A fitted model's guesses for real and hypothetical materials (not first-principles results)

compound; functional; remark; electron barrier [eV]
monolayer WS2 on Ti3C2Cl2; ML-r2SCAN+rVV10 with HSE06 band edges; this method failed a lab check; 0.83